Machine-learning estimates, not calculations

m-HfO2, F on O's site next to interstitial Cu | estimated HSE06 | binding energy with pair and constituents neutral: 1.45 eV
SiC (F-43m), mobile interstitial Mg with charge +2, 3C | ML-predicted r2SCAN | migration barrier: 2.44 eV